Estimated by a model fitted to DFT

Calculations on Mg on Al's site next to interstitial F in α-Al2O3 (R-3c) with ML-predicted HSE06 yield a binding energy (positive if they attract) (Mg_Al(-1) + F_i(-1) → Mg_Al–F_i(-2)) of -0.1 eV.
Calculations on Na on Hf's site next to Nb on Hf's site in monoclinic HfO2 (P21/c) with surrogate HSE06 yield a binding energy (positive if they attract) (Na_Hf(0) + Nb_Hf(+1) → Na_Hf–Nb_Hf(+1)) of 0.23 eV.
Calculations on the Ga_Zn–P_O pair in B4 zinc monoxide with ML-predicted HSE06 yield a binding energy (positive if they attract) (Ga_Zn(+1) + P_O(0) → Ga_Zn–P_O(+1)) of 0.19 eV.
With ML-predicted HSE06, we obtain for the Ge_Mg–Ti_Mg pair in periclase (magnesium monoxide) a binding energy (positive if they attract) (Ge_Mg(-1) + Ti_Mg(0) → Ge_Mg–Ti_Mg(-1)) of 0.63 eV.
Calculations on the Ag_Si–Bi_Si pair in diamond cubic elemental silicon with estimated HSE06 yield a binding energy (positive if they attract) (between neutral defects) of 1.16 eV.
With ML-HSE06, we obtain for the Ge_Be–F_i pair in bromellite (beryllium monoxide) a binding energy (positive if they attract) (Ge_Be(0) + F_i(-1) → Ge_Be–F_i(-1)) of 0.91 eV.
Calculations on the Al_Si–Fe_Hf pair in zircon-type hafnium(IV) silicate with estimated HSE06 yield a binding energy (positive if they attract) (Al_Si(0) + Fe_Hf(+1) → Al_Si–Fe_Hf(+1)) of 0.69 eV.
With ML-HSE06, we obtain for the F_i–Fe_i pair in indium gallium zinc oxide (P2/m) (an ordered alloy) a binding energy (positive if they attract) (Fermi level at the valence band's top) of 0.49 eV.